Neural-network predictions

Task: estimate the ML-DFT (r2SCAN) result for the weberite-type Y3TaO7 (0 1 1) surface in C2221 (from the bulk band edges).
Answer: ionization potential 6.49 eV

Q: What does ML-hybrid DFT (HSE06) give for Ni on Sc's site in Sc4C3 in I-43d (remark: further charges may be stable)?
A: The transition level above valence band (+1/0) is 0.01 eV.

Task: estimate the ML-r²SCAN+U result for MgCrP2O7 in P-1.
Answer: hole mass 23.3 m_e

Q: What does ML-r²SCAN+rVV10 give for Al(111) on ζ-Fe2N-structured W2C(111) (remark: this method failed a lab check)?
A: The work of separation is 3.13 J/m².

Task: estimate the ML-r²SCAN+rVV10 with HSE06 band edges result for a Te antisite on the Zn site (Te_Zn) in Mg3ZnTe4 in P-43m (under the most favorable growth conditions for the defect) (remark: further charges may be stable).
Answer: formation energy with Fermi level in mid gap 1.64 eV

Task: estimate the ML-r²SCAN+U result for Ti5Sn2Pd3F30 in P-3m1.
Answer: mean electron effective mass 22.3 electron masses

Task: estimate the ML-DFT (r2SCAN) result for Cu31Ag9 in P1.
Answer: predicted band gap 0.00 eV

Q: What does ML-r²SCAN+rVV10 give for Ta2AlC(0001) on a Ba3SiO5(112) substrate (remark: this method failed a lab check)?
A: The work of separation is 0.69 J/m².